Neural-network predictions for possibly hypothetical materials (not calculations):

## orthorhombic Ga2RhY (010) surface in Pnma
ML-r2SCAN meta-GGA results
workfunction: 3.89 eV

## tetragonal PdRh3Fe2 (112) surface in P4/mmm
ML-r2SCAN+rVV10 results
workfunction: 4.78 eV